# Output of a DFT surrogate for materials that may not exist (not calculations)

ML-HSE06 hybrid DFT predicts that AgPt (R$\bar{3}$m) has an estimated energy band gap of 0.0 eV.
ML-GW (G0W0 from r²SCAN) predicts that CsRbWO$_{2}$F$_{4}$ (Ama2) has an estimated energy band gap of 7.5 eV.
ML-HSE06 hybrid DFT predicts that ZnMn$_{2}$O$_{3}$ (C2/m) has an estimated energy band gap of 2.3 eV.
ML-HSE06 hybrid DFT gives C$_{13}$H$_{12}$ClN$_{3}$O$_{3}$S (P$\bar{1}$) an estimated energy band gap of 3.6 eV.